ML estimates for real and hypothetical materials (not first-principles results).

When tetragonal Y4SiN3 (I4/mmm) is calculated with ML-r²SCAN, the average sound velocity is 4.52 km/s.